Estimates, from a fitted model

Right, the ML-estimated band gap of Cs3Sb1.61Bi0.39Cl9 is 2.8 electron-volts.
Right, the ML-estimated hardness of ScAl0.2B1.8 is 24.6 GPa.
Right, the ML-estimated band gap of Cu2Se2Zn is 1.5 electron-volts.
Right, the ML-estimated formation energy of AgNdO2 is -2.44 eV/atom.